Surrogate-model predictions

At the estimated HSE06 level, W on Ga's site next to interstitial Li in zinc-blende GaAs shows a binding energy (positive if they attract) (W_Ga(0) + Li_i(+1) → W_Ga–Li_i(+1)) of 0.19 eV. According to ML-predicted HSE06, Mo at a Zn site beside a Be_Zn substitution in wurtzite ZnO in P63mc (remark: shallow levels aren't counted) has a +2/+1 charge-state transition energy above the VBM of 1.88 eV.